Compound; Space group; System; Method; Remark; Result
ZnO(101̄0)/Pb₂OClF(010) stack; -; -; ML-r²SCAN+rVV10 with HSE06 band edges; -; valence band lineup (film measured from the substrate) 0.08 eV
ZnYAgSe₂S (1 3 0); Cmcm; from the bulk band edges; ML-HSE06; -; VBM depth below vacuum 5.65 eV
In₀.₁₂₅Ga₀.₈₇₅As/In₀.₇₅Al₀.₂₅As₀.₃₇₅P₀.₆₂₅ heterostructure, (001) orientation, at the in-plane lattice constant of GaAs₀.₁₂₅P₀.₈₇₅; -; -; ML-HSE06 + SOC; this method failed a lab check; conduction band lineup (second layer measured from the first layer) -0.11 eV
Nb₅Se₄(110)/t-ZrO₂(100) junction, lattice match 2; -; -; ML-r²SCAN+rVV10; this method failed a lab check; work per unit area to separate the interface into two free surfaces 1.01 J m-2
LiAl(SeO₄)₂; C2/m; -; ML-r²SCAN; -; modulus of rigidity 41.1 GPa
a-ZrO₂–crystalline NiW interface; -; -; ML-r²SCAN; a learned potential made the glass; work of adhesion W_ad for rigid separation 3.09 J m-2
intermetallic FeRuPd₂; I4/mmm; neutral point defect V_Pd, at the Pd-rich extreme; ML-r²SCAN; -; defect formation energy 1.68 eV
amorphous As₂₀Te₅₁Se₂₉; -; -; ML-r²SCAN+rVV10; a learned potential made the glass; E 17.3 GPa
WMo₄Si₃ (tungsten molybdenum silicide); I4/mcm; (0 0 1) slab; ML-r²SCAN; -; surface energy 2.41 J m-2
BaMn₂(PO₄)₂; R3̄; evaluated at temperature T = 300 K; ML-r²SCAN; -; isotopically pure κ_ph 2.47 W/m-K
LiMgAs; P21/c; Li vacancy; ML-r²SCAN with HSE06 band edges; further charges may be stable; ε(−/0) − E_v 0.10 eV
amorphous Si67Mg33 oxide; -; -; an ML model of a learned potential; -; mass density ρ_m 2.42 g cm⁻³